Approximate values: calculated results with some random noise added.

The short answer is that the approximate HSE (2+/+) thermodynamic transition level below the conduction band edge for Au on Si's site next to Te on Si's site in diamond cubic Si (Fd-3m) (remark: at or just beyond a band edge in HSE06) is 0.98 eV.
Approximate HSE puts the (0/-) thermodynamic transition level below the conduction band edge for N on O's site next to W on Hf's site in HfZrO4 (Pc, an ordered alloy) (remark: a level of N_O–W_Hf may be missing) at about 1.79 eV.
At the approximate PBE0 level, the (3+/2+) thermodynamic transition level below the conduction band edge for the O_{N}–V_{N} center in c-boron nitride (remark: O_N–v_N can rearrange into a lower defect; at or just beyond a band edge in HSE06) is about 6.10 eV.
When the Sc_{Hf}–Si_{Hf} center in monoclinic hafnium oxide (P21/c) (remark: some electrons of Sc_Hf–Si_Hf(-3) may be the host's own) is treated with approximate HSE, the (2-/3-) thermodynamic transition level below the conduction band edge is 0.52 eV.
[approximate HSE] The (0/-) thermodynamic transition level below the conduction band edge for the Cl_{O}–Zr_{Al} center in alpha-alumina (R-3c) (remark: Cl_O–Zr_Al(-1) has rearranged away from the named sites; the host may rearrange around Cl_O–Zr_Al(-1)) is about 0.7 eV.
The (6+/5+) thermodynamic transition level below the conduction band edge obtained with approximate HSE for the N_{O}–Nb_{Hf} center in baddeleyite-type hafnium oxide (remark: N_O–Nb_Hf(+6) may not be converged) is 5.0 eV.
For a system consisting of Zn on Ga's site next to interstitial F in wurtzite GaN (P63mc) (remark: Zn_Ga–F_i can rearrange into a lower defect), the approximate HSE (0/-) thermodynamic transition level below the conduction band edge is 1.41 eV.
With the approximate HSE functional, the (2+/0) thermodynamic transition level below the conduction band edge for C on N's site next to a vacancy of N in beta-Si3N4 (P63/m) works out to about 4.6 eV.
For the Sc_{Hf}–Ti_{Hf} center in ordered Hf0.5Zr0.5O2 (Pc, alloy with ordered site occupancy) (remark: the host may rearrange around Sc_Hf–Ti_Hf(+1)), the approximate HSE (+/0) thermodynamic transition level below the conduction band edge is 4.85 eV.
Modelling the La_{Hf}–V_{O} center in monoclinic hafnium oxide (P21/c) with approximate HSE, one finds that the (+/0) thermodynamic transition level below the conduction band edge is 2.10 eV.
The approximate HSE value of the (0/-) thermodynamic transition level below the conduction band edge for the Al_{B}–Si_{B} center in hexagonal boron nitride is about 1.6 eV.
In the approximate HSE description of Cd on In's site next to Zn on In's site in zinc-blende InP (F-43m) (remark: Cd_In–Zn_In(-1) may not be converged), the (-/2-) thermodynamic transition level below the conduction band edge is 1.4 eV.
With exchange and correlation described by approximate HSE, the (0/-) thermodynamic transition level below the conduction band edge for the Al_{Si}–In_{Si} center in c-silicon is 0.92 eV.
Approximate HSE predicts the (4-/6-) thermodynamic transition level below the conduction band edge for the N_{i}–N_{i} center in monoclinic hafnium oxide (P21/c) (remark: the host may rearrange around N_i–N_i(-4); N_i–N_i(-4) may not be converged; N_i–N_i(-6) can rearrange into a lower defect; N_i–N_i(-6) is lower with its parts further apart; the host may rearrange around N_i–N_i(-6); N_i–N_i(-6) may not be converged) to be 0.86 eV.
Approximate HSE puts the (2+/+) thermodynamic transition level below the conduction band edge for the C_{O}–C_{O} center in m-hafnium oxide (remark: a level of C_O–C_O may be missing) at 2.1 eV.
Checked the approximate HSE (4+/2+) thermodynamic transition level below the conduction band edge for the S_{N}–N_{i} center in wurtzite gallium nitride (P63mc) (remark: S_N–N_i(+4) has rearranged away from the named sites; S_N–N_i(+4) may not be converged; the host may rearrange around S_N–N_i(+2)) and got about 2.90 eV.
Here the (0/-) thermodynamic transition level below the conduction band edge for the Cl_{O}–Y_{Zr} center in monoclinic zirconia (P21/c) is given by approximate HSE as about 0.23 eV.
According to approximate HSE, the (2+/+) thermodynamic transition level below the conduction band edge for the Mg_{In}–V_{In} center in bixbyite indium oxide (Ia-3) (remark: Mg_In–v_In(+2) can rearrange into a lower defect; the host may rearrange around Mg_In–v_In(+2); the host may rearrange around Mg_In–v_In(+1)) equals 2.43 eV.
